# Output of a DFT surrogate (not first-principles results)

ML-HSE06 run on Ge3Pb9Se8S4 in P-1 finished: reflectance in the transparent region below the gap = 0.304
ML-HSE06 run on Nd4N2S3 in No. 58 finished: reflectance in the transparent region below the gap = 0.180
ML-r²SCAN+U and HSE06 run on melilite-type MnSr2Ge2O7 finished: reflectance in the transparent region below the gap = 0.0678
ML-HSE06 run on Ca5NbS4O16 in P3m1 finished: reflectance in the transparent region below the gap = 0.068